Estimates, from a fitted model

Each compound, then its ML-estimated fundamental gap [eV]
NdOI (P-3m1): 4.46
CsZn4Ga5Se12: 2.51
Na2Zn2Te3: 2.15
La0.95Y0.05V3O9: 2.73
Sn(WO4)2: 3.99
SrSmAgTe3: 1.41
CuSbPbSe2S: 0.97
Sr3N2: 0.99